## P63mc PbI2(0001) [4H polytype] on F-43m CdTe(110)
ML-r2SCAN+rVV10 results
remark: this method failed a lab check
work of separation: 0.16 J/m²

## KCl(001) covered by V(110)
ML-r2SCAN+rVV10 results
remark: this method failed a lab check
work of separation: 0.46 J/m²

## Eu15YZr10S39 (space group P1)
ML-r2SCAN results
shear modulus: 29.9 GPa

## (100)-oriented Br5CCs2OOs surface (space group Pnma), from the bulk band edges
ML-r2SCAN+rVV10 results
ionization potential: 6.00 eV

## In19Sb15P4 (space group R3)
ML-HSE06 results
predicted band gap: 0.49 eV

## InGaAs (In content 31.25%)–Cd0.5625Mg0.4375S0.9375Te0.0625 heterointerface, (001) orientation, at the in-plane lattice constant of InP
ML-HSE06+SOC results
remark: this method failed a lab check
electron barrier from the first layer into the second: 0.46 eV

## BaSr2O3 (space group Immm)
ML-r2SCAN results
static dielectric constant: 27.6

## NbRh3(100) (Pm-3m)/ZnO(11-20) (P6_3mc) interface
ML-r2SCAN+rVV10 results
remark: this method failed a lab check
work of separation: 2.89 J/m²

## amorphous 72.9TeO2–22.9HfO2–4.2Bi2O3 (mol%)
ML-r2SCAN with HSE06's shift results
remark: a learned potential made the glass; this method failed a lab check
predicted Tauc gap: 3.68 eV

## amorphous 70La2O3–30P2O5 (mol%)
ML-r2SCAN with HSE06's shift results
remark: a learned potential made the glass; this method failed a lab check
predicted Tauc gap: 5.73 eV

## C11Ti9Zr4 (space group P-1)
ML-r2SCAN results
bulk modulus: 208 GPa

## In0.25Al0.5625Ga0.1875P/In0.5Ga0.5As0.5P0.5 on GaAs(001)
ML-HSE06+SOC results
remark: this method failed a lab check
electron barrier from the first layer into the second: -0.11 eV

## Ge15Te8Ru2Se10 (space group Pbcn)
ML-r2SCAN results
bulk modulus: 32.1 GPa

## Pd2Si on ZnO(0001)
ML-r2SCAN with HSE06 band edges results
remark: this method failed a lab check
electron barrier: -0.43 eV

## LaSn3(111) (Pm-3m)/MnTe(0001) (P6_3/mmc) interface
ML-r2SCAN+rVV10 results
remark: this method failed a lab check
work of separation: 0.72 J/m²

## a-Si0.63Ca0.37O0.956N0.45
ML-r2SCAN with HSE06's shift results
remark: a learned potential made the glass; this method failed a lab check
predicted Tauc gap: 5.30 eV